Machine-learning estimates for known or invented materials:

[ML-r²SCAN+rVV10] a-Si–Sr–Ti–O (20.6 at.% Si, 16.7 at.% Sr, 1.6 at.% Ti and 61.1 at.% O) (remark: a learned potential made the glass): density = 3.5 g/cm³
[ML-r²SCAN+rVV10] amorphous Ge74Sr26 oxide (remark: a learned potential made the glass): density = 4.3 g/cm³
[ML-r²SCAN+rVV10] amorphous Si41Sr23Ti21Al15 oxide (remark: a learned potential made the glass): density = 3.2 g/cm³
[ML-r²SCAN+rVV10] a-Sn24.3Ga8.4In2.5O64.9 (remark: a learned potential made the glass): density = 6.4 g/cm³